Surrogate-model predictions

Compound & Space group & Case & Theory & Migration barrier [eV] \\
\hline
Sc2O3 & Ia-3 & O-site Cl with an adjacent O vacancy carrying total charge +1, bixbyite & ML-predicted HSE06 & 2.92 \\
SiC & P63mc & Mn on interstitial sites in the +1 charge state, 4H & ML-HSE06 & 3.42 \\